ML estimates for real and hypothetical materials (not first-principles results):

We ran ML-r2SCAN+rVV10 on BeZnGe2As4 (I-4) and found that its shear modulus is 51 GPa.